According to ML-r2SCAN+rVV10, Ga13As5O32 (space group P-1) has an effective mass of electrons of 0.29 m₀.

At the ML-r²SCAN level, Hg2YLa3S8 (space group Pmc2_1) shows an effective mass of electrons of 0.46 m₀.

According to ML-r²SCAN, CsGdSi2O6 (space group P2) has an effective mass of electrons of 3.9 m₀.

At the ML-r2SCAN+U level, Ra2YFe3O8 (space group P4/mmm) shows an effective mass of electrons of 1.87 m₀.

At the ML-r2SCAN+U level, WMnSr2O6 (space group C2/c) shows an effective mass of electrons of 2.41 m₀.

According to ML-r²SCAN, BaZnHf2N4 (space group Cmcm) has an effective mass of electrons of 0.54 m₀.

According to ML-r2SCAN+rVV10, Y4Ba3O9 (space group R-3) has an effective mass of electrons of 0.87 m₀.

According to ML-r²SCAN, C13H4O2S5 (space group P-1) has an effective mass of electrons of 4.6 m₀.

According to ML-r²SCAN, Lu4CaNaKO8 (space group P2_1/m) has an effective mass of electrons of 0.65 m₀.

At the ML-r²SCAN level, AgLi3S2 (space group Ibam) shows an effective mass of electrons of 0.47 m₀.

At the ML-r2SCAN+U level, MnCdLa2Ba2O8 (space group C2/m) shows an effective mass of electrons of 2.45 m₀.

At the ML-r2SCAN+rVV10 level, Fr6Po2Te (space group Immm) shows an effective mass of electrons of 0.248 m₀.